Estimates, from a fitted model

Columns: ML-estimated thermal conductivity [W/m·K]; ML-estimated formation enthalpy [eV/at.]; ML-estimated volume per atom V₀ [Å³]
CaEuGaO4 [I4/mmm]: 4.6 -3.03 12.97
Pr₂MoN₄ [No. 70]: 4.6 -1.19 16.13
Ca2.88Fe0.081Co0.009Mn0.03Al2Si3O12: 6.8 -3.40 10.40
NaMg₁₀Sb₄As₃: 1.5 -0.61 24.9
BaDy₂Se₄ [No. 62]: 1.3 -2.22 28.5
GdNiAs₂: 9 -0.92 18.41
EuCuSeO: 2.0 -1.93 17.25
LaCeTl₂Se₄ [No. 140]: 0.76 -1.55 30.1